Surrogate-model predictions

hexagonal La2O3 [P-3m1], Br on O's site next to Re on La's site; ML-hybrid DFT (HSE06) (remark: shallow levels aren't counted); trap depth Ec − Et (0/-1): 0.89 eV
rhombohedral LaAlO3 [R-3c], interstitial Cl next to interstitial Li; estimated hybrid DFT (HSE06) (remark: shallow levels aren't counted); trap depth Ec − Et (+2/+1): 3.34 eV